Machine-learned estimates follow: all values approximate what the named method would give, and none is a calculation or measurement. Some random noise has been added.

For Mo(110) on ZrN(110) with 9.0e14 atoms/cm² of F between them (remark: this method has passed no lab check, and failed one on pairs that react), estimated r2SCAN+rVV10 gives the relaxed work of separation (cost per unit area of detaching the film, with the impurity on the more favourable face) as 0.6 J/m2.
For the Nb(110)-on-Si-terminated La2SiO5(010) interface carrying C impurities at 4.8e14 cm⁻² (remark: this method failed a lab check: a work of adhesion's change between two substrates), the estimated r2SCAN+rVV10 relaxed separation energy per unit area is about 1.0 J/m2.
Density functional theory with estimated DFT-r2SCAN puts the work of separation after relaxation for Rh(001) bonded to ScPO4(100) with S at 0.38 monolayer coverage in between (remark: not checked against measurements) at 0.1 J/m2.
Evaluating the relaxed film-substrate work of separation for NiAl(110) on YF3(010) with 8.4e14 atoms/cm² of F trapped beneath the film (remark: this method failed a lab check: a work of adhesion's change between two substrates) with estimated r2SCAN+rVV10 gives about 0.62 J/m2.
For Na(110) on Ru-terminated RuSi(111) with Cl impurities at 1.1e15 cm⁻² between them (remark: not checked against measurements), the work of separation (relaxed separated slabs minus the joined interface, per unit area, with the impurity on its preferred side) expected from estimated DFT-r2SCAN is 0.8 J/m2.
Turning to W(110)/NbB(010) with 6.0 atoms/nm² of Cl between film and substrate (remark: this method has passed no lab check, and failed one on pairs that react), the estimated r2SCAN+rVV10 relaxed film-substrate work of separation amounts to about 0.6 J/m2.
For the W(110)/Ti-terminated Ti5Si3(0001) boundary decorated with 8.4e14 C atoms per square centimetre (remark: not checked against measurements), the work of separation (relaxed separated slabs minus the joined interface, per unit area, with the impurity on its preferred side) at the estimated DFT-r2SCAN level of theory is about 3.9 J/m2.
For the interfacial work of separation of Au(111)/baddeleyite-type ZrO2(001) with Mn at 13.7 atoms per nm² between film and substrate (remark: this method failed a lab check: a work of adhesion's change between two substrates), estimated r2SCAN+rVV10 yields 2.1 J/m2.
